Estimated by a model fitted to DFT

At the estimated r²SCAN+rVV10 level, a film of LiGa(100) on Nb2C(100) shows a work of separation of 2.92 J/m².
According to estimated r²SCAN+rVV10, a film of LaScO3(100) on CuInSe2(110) has a work of separation of 1.11 J/m².
According to estimated r²SCAN+rVV10, a film of Nb3Ge(111) on NbSb2(10-1) has a work of separation of 2.48 J/m².
According to estimated r²SCAN+rVV10, a film of SiTe2(0001) on ZrTe(11-20) has a work of separation of 1.8 J/m².
At the estimated r²SCAN+rVV10 level, a film of Pd2Si(10-10) on Pd2B(110) shows a work of separation of 2.93 J/m².
At the estimated r²SCAN+rVV10 level, a film of In(101) on YIr2(100) shows a work of separation of 2.75 J/m².
At the estimated r²SCAN+rVV10 level, a film of WB2(0001) on HfO2(010) [Pbca] (remark: this method failed a lab check: work of separation) shows a work of separation of 2.6 J/m².
At the estimated r²SCAN+rVV10 level, a film of BaMg2Sb2(0001) on ZnSe(111)B shows a work of separation of 1.16 J/m².
At the estimated r²SCAN+rVV10 level, a film of SrAg5(10-10) on WB(001) shows a work of separation of 2.24 J/m².
At the estimated r²SCAN+rVV10 level, P42/mnm MgF2(101) on Cmcm InPO4(010) shows a work of separation of 0.63 J/m².
According to estimated r²SCAN+rVV10, a film of PtS(101) on LiCl(100) has a work of separation of 0.6 J/m².
At the estimated r²SCAN+rVV10 level, Zr-terminated CaZrO3(010) covered by Ti(0001) (remark: this method failed a lab check: a work of adhesion's change between two substrates) shows a work of separation of 2.43 J/m².
According to estimated r²SCAN+rVV10, a film of RhTe(10-10) on Ir3Si(110) has a work of separation of 2.59 J/m².
According to estimated r²SCAN+rVV10, a film of Pd16S7(110) on Nb3Te(110) has a work of separation of 4.77 J/m².
At the estimated r²SCAN+rVV10 level, a film of HfMo2(100) on ScB12(100) shows a work of separation of 6.29 J/m².
At the estimated r²SCAN+rVV10 level, a film of BiTi8O7(010) on Ta2GaC(0001) shows a work of separation of 3.53 J/m².
According to estimated r²SCAN+rVV10, Pnma LaFeO3(100) on Fm-3m Li2S(110) has a work of separation of 1.48 J/m².
According to estimated r²SCAN+rVV10, AgMg(110) on WO2(111) (tugarinovite structure) (remark: this method has passed no lab check, and failed one on pairs that react) has a work of separation of 1.49 J/m².
At the estimated r²SCAN+rVV10 level, a film of NbO(100) on MgSe2(100) (remark: this method failed a lab check: work of separation) shows a work of separation of 2.49 J/m².
According to estimated r²SCAN+rVV10, a film of NaMgF3(010) on GaP(110) has a work of separation of 0.38 J/m².
According to estimated r²SCAN+rVV10, I-42d CdGeAs2(100) on R-3m CuRhO2(10-11) has a work of separation of 1.88 J/m².
According to estimated r²SCAN+rVV10, a film of ZrTe3(001) on MgBe2N2(0001) (remark: this method failed a lab check: work of separation) has a work of separation of 0.33 J/m².
At the estimated r²SCAN+rVV10 level, a film of Mo3Ga(110) on CsICl2(01-12) (remark: this method failed a lab check: work of separation) shows a work of separation of 2.42 J/m².
At the estimated r²SCAN+rVV10 level, a film of TaRu(110) on TiH2(112) shows a work of separation of 3.07 J/m².
According to estimated r²SCAN+rVV10, Fm-3m NiSi2(111) on Pm-3m YAg(111) has a work of separation of 2.52 J/m².
According to estimated r²SCAN+rVV10, Ta2C(01−12) covered by Au(001) (remark: this method has passed no lab check, and failed one on pairs that react) has a work of separation of 3.51 J/m².
At the estimated r²SCAN+rVV10 level, Fm-3m TiN(100) on P63/mmc PtSn(10-11) shows a work of separation of 2.03 J/m².
At the estimated r²SCAN+rVV10 level, a film of MgBe2N2(0001) on K2S(110) shows a work of separation of 0.41 J/m².
According to estimated r²SCAN+rVV10, a film of PdSb2(110) on TiIr3(110) has a work of separation of 3.47 J/m².
At the estimated r²SCAN+rVV10 level, a film of Ge2As2Te5(0001) on Sc2O2S(0001) shows a work of separation of 0.25 J/m².
According to estimated r²SCAN+rVV10, a film of Co2FeAl(111) on ScSi(111) has a work of separation of 3.55 J/m².
At the estimated r²SCAN+rVV10 level, a film of Pd(100) on Ir3Si(101) shows a work of separation of 4.24 J/m².